The numbers that follow are not calculations or measurements: all are machine-learned estimates of what the specified method would give. Some random noise has been added.

For the binding energy (positive if they attract) (between neutral defects) for the C-Li pair (C_Ge–Li_Ge) in diamond-cubic Ge (Fd-3m), the ML-estimated HSE value is 1.20 eV.
The table lists the ML-estimated HSE pairing energy (neutral pair from neutral constituents, energy cost of separating the pair) for Ge-site Be paired with Si-site Mg in zinc-blende SiGe (compositionally ordered alloy) as 1.1 eV.
System: a defect pair of a lanthanum atom occupying a silicon lattice site and a ruthenium atom occupying a silicon lattice site in zincblende SiGe (F-43m, No. 216, chemically ordered alloy); functional: ML-estimated HSE; association energy for neutral defects (> 0 is attractive): about 1.5 eV.
Estimated binding energy Eb (positive if bound) for neutral pair from neutral constituents for a Li–Ni defect pair (Liᵢ–Niᵢ) in zinc-blende Si₀.₅Ge₀.₅ (an ordered alloy) (ML-estimated HSE): 1.1 eV.
Method: ML-estimated HSE; property: association energy for neutral defects (positive = bound); structure: a complex of interstitial Ni and a substitutional Br atom in Si; value: 0.8 eV.
The ML-estimated HSE prediction for the association energy (energy cost of separating the pair) for neutral defects of the complex formed by palladium on the germanium site and vanadium on the germanium site in zinc-blende SiGe (modeled as an ordered alloy) is about 1.6 eV.
With ML-estimated HSE, the complex binding energy (neutral defects, positive = bound) for the complex formed by Al substituting for Si and C in an interstitial position in zinc-blende SiGe (ordered alloy) is 1.0 eV.
With ML-estimated HSE, the incremental binding energy (separate cluster and interstitial minus the combined complex, all neutral) for an interstitial platinum atom attached to the AsV cluster in Si is 4.26 eV.
What does ML-estimated HSE give for the binding energy (positive if they attract) (between neutral defects) of substitutional As on the Ge site neighboring an interstitial Na atom (As_Ge–Na_i) in zinc-blende SiGe (ordered alloy structure)? 0.5 eV.
In the ML-estimated HSE description of interstitial Fe neighboring interstitial Cr in zinc-blende Si0.5Ge0.5 (an ordered alloy), the binding energy (positive if they attract) (between neutral defects) is about 0.8 eV.
Note that the ML-estimated HSE binding energy (positive if they attract) (between neutral defects) for the Nb_{Ge}–Hf_{i} center in α-Ge is 1.82 eV.
The pairing energy (energy cost of separating the pair) for neutral pair from neutral constituents obtained with ML-estimated HSE for Au on Ge's site next to interstitial Zr in zinc-blende SiGe (F-43m, an ordered alloy) is 1.9 eV.
For the binding energy Eb (neutral pair from neutral constituents, energy cost of separating the pair) of Pd on Si's site next to Re on Ge's site in zinc-blende SiGe (F-43m, an ordered alloy), ML-estimated HSE yields about 0.90 eV.
For a dopant-vacancy complex of composition P3MgV in Si, we find the ML-estimated HSE full dissociation energy (cost of separating the cluster into a vacancy and individual dopants, all neutral) to be about 8.01 eV.
Density functional theory with ML-estimated HSE puts the neutral-interstitial binding energy for the vacancy-dopant cluster Te3V in diamond-cubic Ge (Fd-3m) with the Ru_i defect attached at 1.3 eV.
For the Nbᵢ-H_Ge associate in zinc-blende GeSi (ordered alloy structure), ML-estimated HSE gives the Eb for neutral defects (positive if bound) as 2.6 eV.
At the ML-estimated HSE level, the binding energy (positive if they attract) (between neutral defects) for the H-N pair (H_{Ge}–N_{Ge}) in Ge is 1.9 eV.
